Surrogate-model predictions

With ML-r2SCAN+rVV10, we obtain for 413 MAX phase AlTi4N3(0001) deposited on inverse perovskite Ti3InN(111) a work of interfacial separation of 5 J/m^2. Calculations on trigonal HfTe2(0001) deposited on tetragonal Ba2ZnN2(101) with ML-r2SCAN+rVV10 (remark: this method failed a lab check: work of separation) yield a work of interfacial separation of 0.55 J/m^2. Calculations on ζ-Fe2N-type W2C(010) deposited on orthorhombic Gd3GaO6(110) with ML-r2SCAN+rVV10 (remark: this method failed a lab check: work of separation) yield a work of interfacial separation of 2.04 J/m^2. Calculations on Fm-3m Ag(100) on R-3m Ba3As2O8(0001) with ML-r2SCAN+rVV10 (remark: this method failed a lab check: work of separation) yield a work of interfacial separation of 0.43 J/m^2.